| compound | symmetry | method | maximum g$_{33}$ over all directions [mV m/N] |
|---|---|---|---|
| Sr4Cu6Ag2SnGe3S16 | P21 | ML-r2SCAN | 56 |
| monoclinic NaCa$_{3}$Mn$_{8}$O$_{16}$ | No. 6 | ML-r2SCAN+U and HSE06 | 14 |
| hexagonal RbGe$_{3}$SbO$_{9}$ | No. 188 | ML-r2SCAN | 3 |
| triclinic CaSb$_{2}$FeSe$_{6}$ | No. 1 | ML-r2SCAN+U and HSE06 | 171 |
| cubic Mn$_{4}$P$_{6}$ON$_{12}$ | No. 217 | ML-r2SCAN and HSE06 | 12 |
| ScZrSbO6 | P312 | ML-r2SCAN+U and HSE06 | 2 |
| monoclinic Cs$_{2}$Zn$_{2}$Cu$_{2}$Sb$_{2}$H$_{4}$O$_{11}$ | No. 4 | ML-r2SCAN | 28 |
| LaOH | P-6m2 | ML-r2SCAN | 27 |
| cubic titanium nickel tin | No. 216 | ML-r2SCAN | 21 |
| tetragonal Mg$_{2}$SnSe$_{4}$ | No. 82 | ML-r2SCAN+rVV10 and r2SCAN | 82 |
| RuSiO4 | I41md | ML-r2SCAN | 10 |
| tetragonal FeZrAsO$_{6}$ | No. 107 | ML-r2SCAN+U and HSE06 | 10 |